| compound | space group | method | remark | highest-frequency Γ mode without LO–TO splitting [cm^-1] |
|---|---|---|---|---|
| Y2HfZn3N | Fd-3m | ML-r2SCAN | without LO-TO splitting | 490 |
| FeSi2B2 | P4_2/mcm | ML-r2SCAN | without LO-TO splitting | 805 |
| La14Mg7Ti2In7N8 | P4/mmm | ML-r2SCAN | without LO-TO splitting | 499 |
| Sr7Pr2CdTcO13 | P-1 | ML-r2SCAN | without LO-TO splitting | 591 |
| K2PdBr6 | Pc | ML-r2SCAN+rVV10 | without LO-TO splitting | 255 |
| Ba2FeH6 | Fm-3m | ML-r2SCAN | without LO-TO splitting | 1594 |
| Zn5Ga2S8 | I-4m2 | ML-r2SCAN | without LO-TO splitting | 378 |
| LaRh3GeB | Cmcm | ML-r2SCAN | without LO-TO splitting | 608 |
| Sc3ZrN | P-4m2 | ML-r2SCAN | without LO-TO splitting | 464 |
| RbMnO4 | Pnma | ML-r2SCAN | without LO-TO splitting | 1021 |
| Ca4Sb2S | Fd-3m | ML-r2SCAN+rVV10 | without LO-TO splitting | 292 |
| Ca2CuWO6 | P-1 | ML-r2SCAN | without LO-TO splitting | 838 |